Estimates for ideal, clean interfaces

surrogate r2SCAN+rVV10 run on Fd-3m SrPd2(110) on Fm-3m TiC(100) finished: work of separation = 2.2 J/m²
surrogate r2SCAN+rVV10 run on TiAl (101) deposited on YTaO4 (010) (remark: this method failed a lab check: a work of adhesion's change between two substrates) finished: work of separation = 1.4 J/m²
surrogate r2SCAN+rVV10 run on Bi(0001) on MgSiN2(100) (β-NaFeO2 structure) (remark: this method failed its lab check) finished: work of separation = 0.6 J/m²
surrogate r2SCAN+rVV10 run on monoclinic Pd5B2 (100) on ζ-Fe2N-type V2C (110) finished: work of separation = 4.5 J/m²
surrogate r2SCAN+rVV10 run on monoclinic Ti8Se3 (001) on tetragonal CuAu (001) finished: work of separation = 3 J/m²
surrogate r2SCAN+rVV10 run on P63/mmc WSe2(0001) on R-3c IrF3(0001) finished: work of separation = 0.4 J/m²
surrogate r2SCAN+rVV10 run on La(111) on MoO2(010) (tugarinovite structure) (remark: this method has passed no lab check, and failed one on pairs that react) finished: work of separation = 3.2 J/m²
surrogate r2SCAN+rVV10 run on Rh (111) deposited on BeO (10−10) (remark: this method failed a lab check: a work of adhesion's change between two substrates) finished: work of separation = 1 J/m²
surrogate r2SCAN+rVV10 run on cubic ZrB12 (100) on cubic GaP (100) (remark: this method failed a lab check: work of separation) finished: work of separation = 2.7 J/m²
surrogate r2SCAN+rVV10 run on cubic TaN (100) on cubic RhSi (100) finished: work of separation = 2.4 J/m²
surrogate r2SCAN+rVV10 run on orthorhombic LaYO3 (001) on stannite-type Cu2CdGeTe4 (110) finished: work of separation = 1 J/m²
surrogate r2SCAN+rVV10 run on cubic Cu3Au (100) on tetragonal AgYTe2 (001) (remark: this method failed a lab check: work of separation) finished: work of separation = 1.4 J/m²